Machine-learning estimates, not calculations

* monoclinic HfO2, P on O's site next to Sc on Hf's site: ML-estimated HSE06 E_B (neutral) 2.63 eV
* rhombohedral LaAlO3 (R-3c), complex of a chlorine atom occupying an oxygen site and substitutional magnesium on the aluminum sublattice: estimated HSE06 (remark: shallow levels aren't counted) transition level above valence band (+3/+2) 0.04 eV
* Hf0.5Zr0.5O2 in hafnia's polar orthorhombic form, with Hf and Zr in alternate (001) planes, In_Hf-Cr_i pair: estimated HSE06 binding energy of the complex formed via In_Hf(-1) + Cr_i(+1) → In_Hf–Cr_i(0) 0.45 eV
* wurtzite AlN, vacant nitrogen site next to a nitrogen vacancy: estimated HSE06 (remark: shallow levels aren't counted) thermodynamic charge transition level (-1/-2) from the valence band 5.06 eV
* litharge-type SnO, interstitial Mn atoms in the +2 charge state: ML-r2SCAN hopping barrier for long-range diffusion 0.64 eV
* Al2O3 (C2/m), +1 state of Nb on interstitial sites, θ-phase: estimated r2SCAN migration energy 0.78 eV
* rutile SnO2, Be_Sn-Zn_Sn pair: ML-HSE06 binding energy when E_F lies at the conduction band's bottom -1.36 eV
* zinc-blende ZnS, F on S's site next to interstitial Fe: estimated HSE06 pair binding energy for a Fermi level at mid-gap 0.03 eV
* tetragonal SrTiO3, nearest-neighbor pair of an extra, interstitial Fe atom and Hf on the Ti site: ML-HSE06 (remark: shallow levels aren't counted) ε(+3/+2) referenced to the valence band edge 1.12 eV
* orthorhombic Si2N2O, diffusing Pt interstitials carrying total charge +2: ML-predicted r2SCAN diffusion barrier 0.88 eV
* rutile (TiO2), nearest-neighbour pair of P substituting for O and interstitial Be: ML-estimated HSE06 (remark: shallow levels aren't counted) ε(+7/+1) measured down from the conduction band edge 1.41 eV
* cubic Sc2O3 (Ia-3), B on Sc's site next to interstitial N: ML-estimated HSE06 (remark: shallow levels aren't counted) +4/+3 level, VBM-referenced 0.24 eV
* β-Si3N4, B at a site normally held by Si directly beside the Na_Si substitutional defect: ML-predicted HSE06 binding energy in the neutral charge state 1.48 eV
* La2O3 (P-3m1), interstitially diffusing Be with charge 0, hexagonal: ML-estimated r2SCAN rate-limiting migration barrier 1.19 eV
* diamond, nearest-neighbour configuration of the Si-on-C substitution and the Ni_i defect: surrogate HSE06 (remark: shallow levels aren't counted) (0/-1) level measured from the valence band maximum 4.36 eV
* wurtzite GaN, substitutional S on the N site adjacent to an empty N lattice site: ML-predicted HSE06 E_B (neutral) 1.04 eV
* bixbyite Y2O3, interstitial Co next to interstitial Co: ML-HSE06 binding energy of the complex formed via Co_i(+2) + Co_i(+2) → Co_i–Co_i(+4) -1.05 eV
* monoclinic ZrO2, interstitial Li directly beside Cu at an interstitial site: surrogate HSE06 binding energy for E_F pinned at the conduction band's bottom 0.37 eV
* silicon, nearest-neighbour pair of the Li_i defect and Mg occupying one Si site: ML-HSE06 (remark: shallow levels aren't counted) thermodynamic 0/-1 level above the valence band 0.26 eV
* InGaZnO4 (P2/m), nearest-neighbor pair of a tin atom occupying a gallium site and hafnium on the zinc site, an ordered alloy: ML-HSE06 (remark: shallow levels aren't counted) +3/+1 thermodynamic level (from VBM) 2.96 eV
* cuprite Cu2O, nearest-neighbour pair of Br occupying one O site and the Ge-on-Cu substitution: surrogate HSE06 binding energy of the complex formed via Br_O(0) + Ge_Cu(+1) → Br_O–Ge_Cu(+1) 0.15 eV
* bixbyite In2O3, nearest-neighbor pair of a Be atom at an interstitial site and Si on the O site: surrogate HSE06 (remark: shallow levels aren't counted) ε(+6/+4) referenced to the valence band edge 1.23 eV
* rock-salt MgO, complex of Hf substituting for Mg and interstitial Cu: ML-predicted HSE06 (remark: shallow levels aren't counted) (+3/+1) level measured from the valence band maximum 4.6 eV
* 4H-SiC, extra, interstitial beryllium atom next to a F_i interstitial: estimated HSE06 charge-conserving binding energy for Be_i(+2) + F_i(-1) → Be_i–F_i(+1) 1.9 eV